ML estimates for materials that may not exist (not calculations).

| compound | symmetry | functional | estimated band gap [eV] |
|---|---|---|---|
| Al2Ni7La | I4/mmm | ML-r²SCAN | 0.0 |